Sr₅Pt₂Ag₅ [Cmcm], neutral silver vacancy defect, Ag-rich growth conditions by ML-DFT (r2SCAN) -> energy of formation 0.5 eV
Nb₁₂BPt₂Rh₄ [Pm-3], (201) surface plane by ML-DFT (r2SCAN) -> vacuum work function 4.1 eV